Machine-learning estimates, not calculations

When a film of trigonal Ti6O(0001) on C40 NbGe2(0001) is calculated with ML-predicted r²SCAN+rVV10, the work of separation is 4.81 J m⁻².
We ran ML-predicted r²SCAN+rVV10 on a film of tetragonal Bi2O2Se(112) on rhombohedral ZnSnF6(01-12) and found that its work of separation is 0.44 J m⁻².
When a film of hexagonal Zr(10-11) on orthorhombic FeB(110) is calculated with ML-predicted r²SCAN+rVV10, the work of separation is 4.25 J m⁻².
When a film of delafossite PtCoO2(01-12) on hexagonal YCuO2(11-20) is calculated with ML-predicted r²SCAN+rVV10 (remark: this method failed a lab check: work of separation), the work of separation is 1.55 J m⁻².